ML-GGA-PBEsol predicts that C1 Hf4 Ni4 Pt4 Rh4 W1 [P3, trigonal] has an electron-phonon resistivity at 300 K of 46.0 μΩ-cm.
ML-r²SCAN predicts that amorphous SiO2/HfO2 with a mixed-oxide dipole layer (75% Nd, 25% Dy) (remark: a learned potential made the glass; this method failed a lab check; the HfO2 is largely crystalline) has a Vt shift of -0.538 V.
ML-r²SCAN gives Mo4 Ta1 W5 [P4/mmm, tetragonal] an incompressibility of 292 GPa.
ML-r²SCAN+rVV10 with HSE06 band edges gives a Sb2Te(0001) contact to GeSbSe(001) (Pnna) (remark: this method failed a lab check) a φBn of 0.48 eV.
ML-r²SCAN gives Sc6Ti8Fe9Co17Ni6 [R-3m] an elastic shear modulus of 78 GPa.
ML-r²SCAN predicts that V3 Zn4 [R-3, rhombohedral] has an elastic shear modulus of 56 GPa.
ML-r²SCAN on a learned potential's paths predicts that Ca vacancy diffusion in Ca3 Cu2 O5 [Immm, orthorhombic] (ion charge: 2, path: the easiest) has a migration barrier of 1.23 eV.
ML-r²SCAN gives BaNaCdInCl6 [P-43m] an elastic shear modulus of 7.4 GPa.
ML-r²SCAN gives a neutral Co vacancy in Co6GeSi [P4/mmm] (Co-rich) a formation energy E_f of 0.79 eV.
ML-r²SCAN+rVV10 with HSE06 band edges predicts that a missing Bi atom in Bi1 S10 Sn2 [P21212, orthorhombic] (under the most favorable growth conditions for the defect) (remark: further charges may be stable) has a formation energy with the Fermi level at midgap of 1.12 eV.
ML-r²SCAN predicts that Nd2 O5 Sr2 [Cmcm, orthorhombic] has an εs of 20.3.
ML-RPBE gives the (0 0 1) face of As1 La1 Rh3 [Fmmm, orthorhombic] an E_ads(O) from RPBE of -0.29 eV.
ML-LDA predicts that K2LiSi4As5S2 [Cmc21] has an incompressibility of 36.3 GPa.
ML-r²SCAN on a learned potential's paths gives K vacancy diffusion in Co1 Cr15 K1 Si9 Zr3 [P4/mmm, tetragonal] (path: the easiest) a migration barrier of 0.79 eV.
ML-r²SCANh gives Be1 O8 Si2 Zn3 [C2, monoclinic] an enthalpy of formation of -2.46 eV/atom.
ML-r²SCAN predicts that Lu3Ru on ZrO2 (remark: a learned potential made the glass) has a work of adhesion Wad for rigid separation of 4.25 J m⁻².